Estimates for ideal, clean interfaces

* film of tetragonal ditantalum silicide (112) on cubic lead selenide (111): surrogate r2SCAN+rVV10 (remark: this method failed a lab check: work of separation) work of separation 2 J/m²
* beryllium(0001)/magnesium diboride (101̄1) stack: surrogate r2SCAN+rVV10 (remark: this method has passed no lab check, and failed one on pairs that react) work of separation 2.6 J/m²
* film of cubic SrHg(110) on cubic silicon(110): surrogate r2SCAN+rVV10 (remark: this method failed a lab check: work of separation) work of separation 2.2 J/m²
* film of pyrochlore bismuth iridate (111) on trigonal IrGe₄(0001): surrogate r2SCAN+rVV10 work of separation 2.1 J/m²
* film of pyrite-type copper disulfide (110) on cubic calcium sulfide (100): surrogate r2SCAN+rVV10 (remark: this method failed a lab check: work of separation) work of separation 0.5 J/m²
* film of tetragonal dihafnium silicide (001) on L10 platinum manganese (001): surrogate r2SCAN+rVV10 work of separation 4.3 J/m²
* film of tetragonal Ga₂AsP(001) [zincblende (100)] on hexagonal lead iodide (0001): surrogate r2SCAN+rVV10 work of separation 0.2 J/m²
* film of cubic V₃Sn(111) on hexagonal lead iodide (0001) [4H polytype]: surrogate r2SCAN+rVV10 (remark: this method failed a lab check: work of separation) work of separation 0.9 J/m²
* film of cubic LaPb₃(100) on tetragonal zinc silicon arsenide (100): surrogate r2SCAN+rVV10 (remark: this method failed a lab check: work of separation) work of separation 1 J/m²
* film of cubic YZn(111) on cubic PdCu₃(100): surrogate r2SCAN+rVV10 work of separation 3.3 J/m²
* Immm K2PtS2(001) on I-42d CuAlTe2(110): surrogate r2SCAN+rVV10 work of separation 0.3 J/m²
* Fd-3m LaRh2(111) on I-42m V3S(110): surrogate r2SCAN+rVV10 work of separation 2.6 J/m²
* R-3m RbYS2(0001) on P4/nmm NdOCl(001): surrogate r2SCAN+rVV10 work of separation 0.2 J/m²
* film of 1T-PdTe₂(0001) on hexagonal tungsten disulfide (0001): surrogate r2SCAN+rVV10 (remark: this method failed a lab check: work of separation) work of separation 0.3 J/m²
* palladium(001)/Al-terminated titanium aluminum carbide 312 (0001) stack: surrogate r2SCAN+rVV10 (remark: this method has passed no lab check, and failed one on pairs that react) work of separation 5.1 J/m²
* film of fcc platinum(111) on rock-salt terbium arsenide (100): surrogate r2SCAN+rVV10 work of separation 2.9 J/m²
* Fd-3m MgCu2(111) on P63/mcm Y5Ge3(0001): surrogate r2SCAN+rVV10 work of separation 2.7 J/m²
* film of hexagonal LaCu₂(0001) on delafossite PtCoO₂(0001): surrogate r2SCAN+rVV10 work of separation 4.9 J/m²
* film of cubic vanadium dihydride (110) on cubic barium fluoride (111): surrogate r2SCAN+rVV10 (remark: this method failed a lab check: work of separation) work of separation 0.8 J/m²
* P4/mmm FePt(001) on Fd-3m LaRu2(111): surrogate r2SCAN+rVV10 work of separation 3.2 J/m²
* Rh(001) on GaN(10−10) (wurtzite structure): surrogate r2SCAN+rVV10 (remark: this method failed its lab check) work of separation 2.9 J/m²
* film of tetragonal scandium vanadate (110) on hexagonal zinc oxide (112̄0): surrogate r2SCAN+rVV10 work of separation 0.7 J/m²
* film of tetragonal iron platinum (001) on tetragonal silver pertechnetate (112): surrogate r2SCAN+rVV10 (remark: this method failed a lab check: work of separation) work of separation 2.3 J/m²
* Fm-3m ScS(100) on I4/mmm Ba2ZrS4(001): surrogate r2SCAN+rVV10 (remark: this method failed a lab check: work of separation) work of separation 0.7 J/m²